Estimated by a model fitted to DFT

{"formula": "Ir (001) on top of Li2O (111) (antifluorite type)", "xc": "estimated r2SCAN+rVV10", "remark": "this method failed a lab check: a work of adhesion's change between two substrates", "work of interfacial separation per unit area [J m⁻²]": 1.1}
{"formula": "Ta (110) on top of VC (001) (rock salt type)", "xc": "estimated r2SCAN+rVV10", "remark": "this method has passed no lab check, and failed one on pairs that react", "work of interfacial separation per unit area [J m⁻²]": 4.6}